Values estimated by a neural network for possibly hypothetical materials (not first-principles results)

Calculations on Li₅SbSe (space group R3m) with ML-r2SCAN+rVV10 yield a mean lattice thermal conductivity with one isotope of each element at 300 K by the Boltzmann equation in r2SCAN of 2.41 W/(m K).
Calculations on CsTmO₂ (space group P6₃/mmc) with ML-r2SCAN yield a mean lattice thermal conductivity with one isotope of each element at 300 K by the Boltzmann equation in r2SCAN of 8.1 W/(m K).
With ML-r2SCAN+rVV10, we obtain for YAg₃Mo₃PtSe₁₁ (space group P3m1) a mean lattice thermal conductivity with one isotope of each element at 300 K by the Boltzmann equation in r2SCAN of 2.44 W/(m K).
With ML-r2SCAN+U, we obtain for Mn2GaBiS4O13 (space group C2/m) (at 300 K) an isotopically pure lattice thermal conductivity of 1.46 W/(m K).
With ML-r2SCAN, we obtain for SrY₂IrO₆ (space group P2₁/c) (temperature: 300) a mean lattice thermal conductivity with one isotope of each element at 300 K by the Boltzmann equation in r2SCAN of 3.3 W/(m K).
Calculations on Rb₂AgVS₄ (space group Fddd) (for T = 300 K) with ML-r2SCAN+rVV10 yield an isotopically pure lattice thermal conductivity of 0.50 W/(m K).
Calculations on SbBSeS3 (space group P21/c) (at 300 K) with ML-r2SCAN+rVV10 yield an isotopically pure lattice thermal conductivity of 1.27 W/(m K).
With ML-r2SCAN, we obtain for SnGe2Si (space group I-42d) (at 300 K) an isotopically pure lattice thermal conductivity of 34 W/(m K).
With ML-r2SCAN, we obtain for Na₁₀Al₃GeSb₆P (space group P1̄) (for T = 300 K) an isotopically pure lattice thermal conductivity of 0.64 W/(m K).
With ML-r2SCAN+rVV10, we obtain for ErLiTe₂ (space group P3m1) (temperature: 300) a mean lattice thermal conductivity with one isotope of each element at 300 K by the Boltzmann equation in r2SCAN of 4.9 W/(m K).
Calculations on Na4Ga3Ge3O12(AlH4) (space group P-43n) (at 300 K) with ML-r2SCAN yield an isotopically pure lattice thermal conductivity of 3.8 W/(m K).
Calculations on Na4Al3HSi3O14 (space group Cc) with ML-r2SCAN yield a mean lattice thermal conductivity with one isotope of each element at 300 K by the Boltzmann equation in r2SCAN of 2.35 W/(m K).
With ML-r2SCAN+U, we obtain for HfTi₂O₆ (space group C2/m) (for T = 300 K) an isotopically pure lattice thermal conductivity of 5.5 W/(m K).
With ML-r2SCAN+rVV10, we obtain for SrTeSe₂ (space group Cmc2₁) (for T = 300 K) an isotopically pure lattice thermal conductivity of 0.92 W/(m K).
Calculations on Cs₅TlBr₆ (space group C2/m) with ML-r2SCAN+rVV10 yield a mean lattice thermal conductivity with one isotope of each element at 300 K by the Boltzmann equation in r2SCAN of 0.43 W/(m K).
With ML-r2SCAN, we obtain for Ga₇Ti₂V₇O₃₂ (space group P1) (for T = 300 K) an isotopically pure lattice thermal conductivity of 2.79 W/(m K).
Calculations on SnOClH (space group C2/m) (temperature: 300) with ML-r2SCAN+rVV10 yield a mean lattice thermal conductivity with one isotope of each element at 300 K by the Boltzmann equation in r2SCAN of 1.72 W/(m K).
With ML-r2SCAN, we obtain for MgZn₂CdSe₄ (space group R3̄) (for T = 300 K) an isotopically pure lattice thermal conductivity of 5.4 W/(m K).
With ML-r2SCAN, we obtain for CuGeF₆ (space group P3̄1c) (for T = 300 K) an isotopically pure lattice thermal conductivity of 4.1 W/(m K).
With ML-r2SCAN, we obtain for KSn2(SbO4)3 (space group R-3) (temperature: 300) a mean lattice thermal conductivity with one isotope of each element at 300 K by the Boltzmann equation in r2SCAN of 4.9 W/(m K).
Calculations on Rb₃BaZrSbTe₃ (space group C2/c) (temperature: 300) with ML-r2SCAN yield a mean lattice thermal conductivity with one isotope of each element at 300 K by the Boltzmann equation in r2SCAN of 0.316 W/(m K).
Calculations on Ac₃CoO₆ (space group Cmc2₁) (for T = 300 K) with ML-r2SCAN+U yield an isotopically pure lattice thermal conductivity of 2.52 W/(m K).
With ML-r2SCAN, we obtain for Ba3In2O6 (space group I4/mmm) (temperature: 300) a mean lattice thermal conductivity with one isotope of each element at 300 K by the Boltzmann equation in r2SCAN of 2.41 W/(m K).
With ML-r2SCAN+rVV10, we obtain for YPdScSe3 (space group Cmcm) (temperature: 300) a mean lattice thermal conductivity with one isotope of each element at 300 K by the Boltzmann equation in r2SCAN of 1.36 W/(m K).